Machine-learning estimates, not calculations

Calculations on Ti2InN(0001) [P6_3/mmc]/Pt3Ge(211) [I4/mcm] with ML-predicted r²SCAN+rVV10 yield a W_sep of 5.23 J/m^2. Calculations on Cmcm ScGe(010) on Pna21 ZnCl2(100) with ML-predicted r²SCAN+rVV10 (remark: this method failed a lab check: work of separation) yield a W_sep of 1.14 J/m^2. Calculations on nickel(111) [Fm-3m]/MnPd(110) [P4/mmm] with ML-predicted r²SCAN+rVV10 yield a W_sep of 3.73 J/m^2. Calculations on lead(100) [Fm-3m]/SrPd2(100) [Fd-3m] with ML-predicted r²SCAN+rVV10 yield a W_sep of 1.74 J/m^2. Calculations on bismuth iridate (110) [Fd-3m]/NiMnSb(110) [F-43m] with ML-predicted r²SCAN+rVV10 yield a W_sep of 2.92 J/m^2. With ML-predicted r²SCAN+rVV10, we obtain for osmium(0001) [P6_3/mmc]/hafnium trisulfide (001) [P2_1/m] (remark: this method failed a lab check: work of separation) a W_sep of 1.52 J/m^2. Calculations on niobium disilicide (10-11) [P6_222]/CaGe2O5(010) [P-1] with ML-predicted r²SCAN+rVV10 (remark: this method failed a lab check: work of separation) yield a W_sep of 0.98 J/m^2. Calculations on calcium molybdate (001) [I4_1/a]/hafnium triselenide (101) [P2_1/m] with ML-predicted r²SCAN+rVV10 yield a W_sep of 0.43 J/m^2. Calculations on Fm-3m ThN(100) on Cmcm Pd3S(001) with ML-predicted r²SCAN+rVV10 yield a W_sep of 3.22 J/m^2. Calculations on P-6m2 WN(10-10) on Fd-3m Pd13Te3(100) with ML-predicted r²SCAN+rVV10 yield a W_sep of 1.77 J/m^2. With ML-predicted r²SCAN+rVV10, we obtain for triiron aluminide (110) [Fm-3m]/diplatinum silicide (112) [I4/mmm] a W_sep of 4.22 J/m^2. Calculations on nickel disilicide (111) [Fm-3m]/barium peroxide (001) [I4/mmm] with ML-predicted r²SCAN+rVV10 (remark: this method failed a lab check: work of separation) yield a W_sep of 2.18 J/m^2. With ML-predicted r²SCAN+rVV10, we obtain for dinickel boride (110) [I4/mcm]/Ti5Te4(100) [I4/m] a W_sep of 1.64 J/m^2. With ML-predicted r²SCAN+rVV10, we obtain for Ti2AlN(0001) [P6_3/mmc]/potassium(110) [Im-3m] a W_sep of 0.98 J/m^2. Calculations on zirconium disilicide (021) [Cmcm]/silver subfluoride (10-10) [P-3m1] with ML-predicted r²SCAN+rVV10 yield a W_sep of 2.07 J/m^2. Calculations on PtCoO2(0001) [R-3m]/nickel monoboride (010) [Cmcm] with ML-predicted r²SCAN+rVV10 yield a W_sep of 4.77 J/m^2. With ML-predicted r²SCAN+rVV10, we obtain for FeCo(110) [Pm-3m]/osmium diphosphide (010) [Pnnm] (remark: this method failed a lab check: work of separation) a W_sep of 3.68 J/m^2. Calculations on platinum diselenide (0001) [P-3m1]/cobalt(0001) [P6_3/mmc] with ML-predicted r²SCAN+rVV10 yield a W_sep of 1.65 J/m^2. Calculations on Pb(111) on Cu2O(111) (cuprite structure) with ML-predicted r²SCAN+rVV10 (remark: this method failed a lab check: a work of adhesion's change between two substrates) yield a W_sep of 1.2 J/m^2. With ML-predicted r²SCAN+rVV10, we obtain for tantalum nitride (10-10) [P-6m2]/antimony(0001) [R-3m] a W_sep of 0.51 J/m^2. Calculations on hafnium(0001) in contact with carbon(0001) (graphite type) with ML-predicted r²SCAN+rVV10 (remark: this method failed its lab check) yield a W_sep of 1.07 J/m^2. With ML-predicted r²SCAN+rVV10, we obtain for calcium(110) [Fm-3m]/lithium zinc nitride (110) [F-43m] (remark: this method failed a lab check: work of separation) a W_sep of 1.47 J/m^2. With ML-predicted r²SCAN+rVV10, we obtain for copper(111) [Fm-3m]/ZrNi3(10-11) [P6_3/mmc] a W_sep of 3.73 J/m^2. With ML-predicted r²SCAN+rVV10, we obtain for Ni(001) on Al2SiO5(001) (andalusite structure) (remark: this method failed a lab check: a work of adhesion's change between two substrates) a W_sep of 1.2 J/m^2.